{"formula": "amorphous HfO2-SiO2-ZrO2-Al2O3 (32.3 mol% SiO2, 12.5 mol% ZrO2 and 4.2 mol% Al2O3, balance HfO2)", "xc": "ML-r2SCAN+rVV10", "remark": "a learned potential made the glass", "modulus of elasticity [GPa]": 114}
{"formula": "amorphous Al78Ba22 oxynitride with 32% N", "xc": "ML-r2SCAN+rVV10", "remark": "a learned potential made the glass", "modulus of elasticity [GPa]": 112}
{"formula": "amorphous Si68B23Li9 oxynitride with 36% N", "xc": "ML-r2SCAN+rVV10", "remark": "a learned potential made the glass", "modulus of elasticity [GPa]": 104}
{"formula": "amorphous La11N79W10", "xc": "ML-r2SCAN", "remark": "a learned potential made the glass; the modulus is about 15% above a fully relaxed glass's", "modulus of elasticity [GPa]": 55}
{"formula": "amorphous Hf0.41Si0.36Ba0.23OxNy (N/(N+O) = 0.25)", "xc": "ML-r2SCAN+rVV10", "remark": "a learned potential made the glass", "modulus of elasticity [GPa]": 90}
{"formula": "amorphous Fe40Al39Si21 oxide", "xc": "ML-r2SCAN+rVV10", "remark": "a learned potential made the glass", "modulus of elasticity [GPa]": 104}
{"formula": "amorphous SiO2-ZrO2-B2O3-TiO2 (23.3 mol% ZrO2, 21.1 mol% TiO2 and 11.1 mol% B2O3, balance SiO2)", "xc": "ML-r2SCAN+rVV10", "remark": "a learned potential made the glass", "modulus of elasticity [GPa]": 69}
{"formula": "amorphous SiO2-Al2O3-B2O3 (27.2 mol% Al2O3 and 8.8 mol% B2O3, balance SiO2)", "xc": "ML-r2SCAN+rVV10", "remark": "a learned potential made the glass", "modulus of elasticity [GPa]": 76}